hafnium bismuth oxide glass (Hf<sub>0.96</sub>Bi<sub>0.04</sub>O<sub>1.98</sub>); ML-r²SCAN (remark: a learned potential made the glass); static dielectric constant 19.8
hafnium aluminum silicon oxide glass (Al/(Hf+Al+Si) = 0.29, Si/(Hf+Al+Si) = 0.13); ML-r²SCAN (remark: a learned potential made the glass); static dielectric constant 13.7
titanium hafnium niobium oxide glass (Hf/(Ti+Hf+Nb) = 0.33, Nb/(Ti+Hf+Nb) = 0.24); ML-r²SCAN (remark: a learned potential made the glass); static dielectric constant 24.0
SnTiON glass (34.9 at.% Sn, 1.5 at.% Ti, 45.9 at.% O and 17.8 at.% N); ML-r²SCAN (remark: a learned potential made the glass); static dielectric constant 20.6
hafnium aluminum titanium oxide glass (Al/(Hf+Al+Ti) = 0.26, Ti/(Hf+Al+Ti) = 0.16); ML-r²SCAN (remark: a learned potential made the glass); static dielectric constant 17.7
hafnium tungsten germanium oxide glass (W/(Hf+W+Ge) = 0.39, Ge/(Hf+W+Ge) = 0.05); ML-r²SCAN (remark: a learned potential made the glass); static dielectric constant 13.2
SiLaON glass (24.8 at.% Si, 13.3 at.% La, 46.4 at.% O and 15.5 at.% N); ML-r²SCAN (remark: a learned potential made the glass); static dielectric constant 12.8
yttrium niobium zirconium oxide glass (Nb/(Y+Nb+Zr) = 0.19, Zr/(Y+Nb+Zr) = 0.15); ML-r²SCAN (remark: a learned potential made the glass); static dielectric constant 21.1
amorphous Ga65Ta35 oxide; ML-r²SCAN (remark: a learned potential made the glass); static dielectric constant 12.9
IGZO glass (Zn:In:Ga = 55:23:22); ML-r²SCAN (remark: a learned potential made the glass); static dielectric constant 13.3
amorphous Ge59Au41 oxide; ML-r²SCAN (remark: a learned potential made the glass); static dielectric constant 8.9
Sb-As glass (17 at.% As, balance Sb); ML-r²SCAN (remark: a learned potential made the glass); static dielectric constant 35.6
SiBLaON glass (29.3 at.% Si, 5.5 at.% B, 4.7 at.% La, 33.2 at.% O and 27.2 at.% N); ML-r²SCAN (remark: a learned potential made the glass); static dielectric constant 8.2
aluminum scandium oxide glass (Al<sub>0.69</sub>Sc<sub>0.31</sub>O<sub>1.5</sub>); ML-r²SCAN (remark: a learned potential made the glass); static dielectric constant 11.8
amorphous La41Hf36Al23 oxide; ML-r²SCAN (remark: a learned potential made the glass); static dielectric constant 19.4
aluminum silicon hafnium oxide glass (Si/(Al+Si+Hf) = 0.32, Hf/(Al+Si+Hf) = 0.22); ML-r²SCAN (remark: a learned potential made the glass); static dielectric constant 8.5
amorphous Ge25S44Te31; ML-r²SCAN (remark: a learned potential made the glass); static dielectric constant 11.0
aluminum calcium silicon oxide glass (Ca/(Al+Ca+Si) = 0.3, Si/(Al+Ca+Si) = 0.16); ML-r²SCAN (remark: a learned potential made the glass); static dielectric constant 8.8
Te-Sb-Se-Ge glass (28 at.% Sb, 28 at.% Se and 15 at.% Ge, balance Te); ML-r²SCAN (remark: a learned potential made the glass); static dielectric constant 31.0
titanium bismuth barium oxide glass (Bi/(Ti+Bi+Ba) = 0.2, Ba/(Ti+Bi+Ba) = 0.06); ML-r²SCAN (remark: a learned potential made the glass); static dielectric constant 30.3
zirconium titanium aluminum oxide glass (Zr<sub>0.77</sub>Ti<sub>0.12</sub>Al<sub>0.11</sub>O<sub>1.945</sub>); ML-r²SCAN (remark: a learned potential made the glass); static dielectric constant 22.6
amorphous Y59Sr41 oxide; ML-r²SCAN (remark: a learned potential made the glass); static dielectric constant 15.8
Se-S-In-Te glass (28 at.% S, 16 at.% In and 11 at.% Te, balance Se); ML-r²SCAN (remark: a learned potential made the glass); static dielectric constant 15.7
gallium zinc tin oxide glass (Zn/(Ga+Zn+Sn) = 0.47, Sn/(Ga+Zn+Sn) = 0.05); ML-r²SCAN (remark: a learned potential made the glass); static dielectric constant 12.2
amorphous Al63W37 oxide; ML-r²SCAN (remark: a learned potential made the glass); static dielectric constant 8.4
zinc germanium lanthanum oxide glass (Ge/(Zn+Ge+La) = 0.26, La/(Zn+Ge+La) = 0.13); ML-r²SCAN (remark: a learned potential made the glass); static dielectric constant 13.5
TeLiON glass (35 at.% Te, 5.2 at.% Li, 34.1 at.% O and 25.7 at.% N); ML-r²SCAN (remark: a learned potential made the glass); static dielectric constant 21.1
amorphous In47Te53; ML-r²SCAN (remark: a learned potential made the glass); static dielectric constant 21.7
aluminum tin oxide glass (Sn/(Al+Sn) = 0.5); ML-r²SCAN (remark: a learned potential made the glass); static dielectric constant 12.0
lutetium hafnium zirconium silicon oxide glass (Hf/(Lu+Hf+Zr+Si) = 0.18, Zr/(Lu+Hf+Zr+Si) = 0.18, Si/(Lu+Hf+Zr+Si) = 0.06); ML-r²SCAN (remark: a learned potential made the glass); static dielectric constant 16.7
amorphous Al54Ti32La14 oxide; ML-r²SCAN (remark: a learned potential made the glass); static dielectric constant 16.2
amorphous Sn17Sb26Te57; ML-r²SCAN (remark: a learned potential made the glass); static dielectric constant 41.8